Q: What does ML-HSE give for TeO3 (space group C2)?
A: The estimated band gap is 3.00 eV.

Task: estimate the ML-r²SCAN+rVV10 result for CaGaSb3 (space group Cc).
Answer: mean electron effective mass 0.31 m_e

Q: What does ML-r²SCAN give for Sc2Sr3CO8 (space group P-3m1)?
A: The formation energy is -2.98 eV/atom.

Task: estimate the ML-r²SCAN+rVV10 with HSE06 band edges result for CoSi2(111)/monolayer h-BN (remark: this method failed a lab check).
Answer: electron barrier 3.82 eV

Task: estimate the ML-HSE result for Gd on Ba's site in BaSm2Se4 (space group Pnma) (remark: further charges may be stable; 4f levels left out).
Answer: transition level above valence band (+1/0) 2.12 eV

Task: estimate the ML-HSE06+SOC result for the junction between InSb0.0625As0.9375 and AlSb, (110) orientation, at the in-plane lattice constant of GaSb (remark: this method failed a lab check).
Answer: hole barrier from the first layer into the second -0.16 eV

Task: estimate the ML-r²SCAN+rVV10 result for Zn(0001)/monolayer PdSe2.
Answer: unrelaxed work of separation 0.54 J/m²

Q: What does ML-r²SCAN+U+rVV10 give for Mn3LiCl8 (space group C2/m)?
A: The shear modulus is 12.4 GPa.

Q: What does ML-r²SCAN+rVV10 with HSE06 band edges give for NbN(100)/monolayer PdSe2 (remark: this method failed a lab check)?
A: The electron barrier is 0.85 eV.

Q: What does ML-r²SCAN+D4 give for the (110) surface of C18Se2F10 (space group P-1)?
A: The surface energy is 0.11 J/m2.

Task: estimate the ML-r²SCAN+rVV10 with HSE06 band edges result for In(101)/monolayer MoS2 (remark: this method failed a lab check).
Answer: electron barrier 0.24 eV

Q: What does ML-r²SCAN give for Ga4GeS7 (space group Pc)?
A: The bulk modulus is 29.3 GPa.

Q: What does ML-r²SCAN give for CaCrAl11 (space group C2/m)?
A: The plasma frequency is 4.06 eV.

Q: What does ML-r²SCAN give for Al7Fe3 (space group C2/m)?
A: The formation energy is -0.19 eV/atom.

Q: What does ML-r²SCAN give for IrCu3 (space group Pmmm)?
A: The estimated band gap is 0.00 eV.

Task: estimate the ML-r²SCAN result for SrGePRuRh (space group Pmmn).
Answer: estimated band gap 0.00 eV

Q: What does ML-r²SCAN+rVV10 give for a (010)-oriented surface of C10H12Cl10Te8 (space group P-1)?
A: The surface energy is 0.17 J/m2.

Q: What does ML-r²SCAN give for largely disordered AlHf in contact with amorphous Al2O3 (remark: a learned potential made the glass)?
A: The unrelaxed work of separation is 2.97 J/m².

Q: What does ML-r²SCAN give for the (001) surface of SrCu2N2 (space group I4/mcm)?
A: The surface energy is 0.99 J/m2.

Task: estimate the ML-r²SCAN with HSE06 band edges result for TiAl3/CdSe(0001) (remark: this method failed a lab check).
Answer: electron barrier -0.50 eV

Q: What does ML-r²SCAN with HSE06 band edges give for Na on Ca's site in Ca2Ge (space group Pnma) (in the growth that favours it most) (remark: further charges may be stable)?
A: The formation energy with Fermi level in mid gap is 0.03 eV.

Q: What does ML-r²SCAN give for a dilute Tc solute in ω-Hf?
A: The heat of solution from its element is 0.55 eV.

Q: What does ML-r²SCAN give for Be2Cd3O5 (space group Cmcm)?
A: The bulk modulus is 145 GPa.

Q: What does ML-r²SCAN give for a neutral missing Mg atom in CuMg2Ta (space group Pmmn) (Mg-rich)?
A: The formation energy is 1.28 eV.